Estimates for ideal, clean interfaces

| formula | functional | remark | result |
|---|---|---|---|
| LaRh(010) (Cmcm)/ZrSe2(0001) (P-3m1) junction | ML-estimated r2SCAN+rVV10 | this method failed a lab check: work of separation | work of interfacial separation 1.2 J m-2 |
| Ta-terminated ε-TaN-type TaN(0001) covered by CuAu(101) | ML-estimated r2SCAN+rVV10 | this method has passed no lab check, and failed one on pairs that react | work of separation (WoS) 4.5 J m-2 |
| CoSn(10-10) (P6/mmm)/CrB(010) (Cmcm) junction | ML-estimated r2SCAN+rVV10 | - | work of interfacial separation 3.6 J m-2 |
| Pd3Sn(100) (Pm-3m)/Te(10-10) (P3121) junction | ML-estimated r2SCAN+rVV10 | this method failed a lab check: work of separation | work of interfacial separation 2.2 J m-2 |